compound	space group	case	theory	remark	result
YAlZn2Ni2	P6/mmm	-	ML-r2SCAN meta-GGA	-	shear modulus 57 GPa
SrAl	Pm-3m	-	ML-DFT (PBEsol)	-	resistivity at 300 K 26.6 μΩ cm
Sr3TiSb3	Cmme	-	ML-r2SCAN meta-GGA	-	formation energy -1.06 eV/atom
Cs6PbI8	R-3	-	ML-r²SCAN+rVV10	-	hole mass 10.1 m_e
LaZrZnWOx glass (La:Zr:Zn:W = 38:33:15:14)	-	-	ML-r2SCAN meta-GGA	a learned potential made the glass	static dielectric constant 21.9
La2SnAs	Cmcm	(111) slab	ML-r2SCAN meta-GGA	-	work function 3.28 eV
Al-Ga-O-N glass (cation ratio Al:Ga = 63:37, N/(N+O) = 0.12)	-	-	ML-r²SCAN+rVV10	a learned potential made the glass	formation energy -2.54 eV/atom
Be3MoO6	P2_1/c	-	ML-HSE06 hybrid DFT	-	electronic permittivity 4.05
SrCa3Zr8Ge4N16	C2/m	-	ML-r2SCAN meta-GGA	-	shear modulus 90 GPa
LaPO3	P21/m	(021) surface, from the bulk band edges	ML-HSE06 hybrid DFT	-	ionization potential 6.22 eV
UO2(HSO4)2	P2_1/c	aluminum substitutional on hydrogen (Al_H), in the growth that favours it most	ML-r²SCAN with HSE06 band edges	further charges may be stable	formation energy with Fermi level in mid gap 1.29 eV
Pmmn TaNi3(001)/Pm-3m SrTiO3(100)	-	-	ML-r²SCAN+rVV10 with HSE06 band edges	this method failed a lab check	electron barrier 0.34 eV
crystalline AuPt on amorphous ZrO2 with 2 O/nm² between them	-	-	ML-r2SCAN meta-GGA	a learned potential made the glass; this method failed a lab check	effective work function 5.70 eV
Sc-Si-O-N glass (cation ratio Sc:Si = 88:12, N/(N+O) = 0.18)	-	-	ML-r²SCAN+rVV10	a learned potential made the glass	formation energy -3.30 eV/atom
SiTiCaOx glass (Si:Ti:Ca = 69:22:9)	-	-	ML-r²SCAN+rVV10	a learned potential made the glass	formation energy -3.07 eV/atom
Cu3Ge	Cmcm	Cu and Ge on each other's sites, charge: 0	ML-r2SCAN meta-GGA	-	energy to exchange two nearby atoms 0.73 eV